Formula  Space group  Case  Theory  Result
monoclinic Be₂GeSiN₄  P2₁, no. 4  temp. 300 K  ML-DFT (r2SCAN)  frequency below which heat is carried (50%) 120 cm-1
cubic AgAsBr₆  Fm3̄m, no. 225  -  ML-DFT (r2SCAN)  Debye temperature 151 K